1. Pm-3m TbMg(110) on F-43m ScAuSn(110): ML-r²SCAN+rVV10 (remark: this method failed a lab check) ideal work of separation (W$_{sep}$) 2.40 J/m2
2. lanthanum gallium oxide (Pnma), O vacancy (V$_{\mathrm{O}}$) diffusion, ion charge: -2, path: the easiest: ML-HSE06 on a learned potential's paths migration energy ΔE$_m$ 0.35 eV
3. NiSb2F8 (C2/m): ML-HSE06 estimated band-gap energy 5.21 eV
4. Ni2Mn3V(AsO4)6 (P1): ML-r²SCAN+U average electron effective mass 1.86 m0